KB₃Se₅ [Pna2₁, no. 33] by ML-r2SCAN+rVV10 => modulus of rigidity (G) 13.8 GPa
β-Al₀.₇₅In₀.₅Ga₀.₇₅O₃/β-(AlₓGa₁₋ₓ)₂O₃ (x = 0.625) heterostructure grown on β-Al₁.₂₅In₀.₂₅Ga₀.₅O₃(001) by an ML model of a dielectric-dependent hybrid+SOC (remark: this method failed a lab check) => valence band offset E_v(β-Al₀.₇₅In₀.₅Ga₀.₇₅O₃) − E_v(β-Al₁.₂₅Ga₀.₇₅O₃) 0.39 eV
Mg₆PdS₈ [Fm3̄m, no. 225], missing S atom by ML-r2SCAN with HSE06 band edges (remark: further charges may be stable) => transition level ε(+/0) measured from the VBM 1.11 eV
Be₁₂Sb₄O₂₁ [P31m, no. 157] by ML-DFT-r2SCAN => electron effective mass 1.05 m_0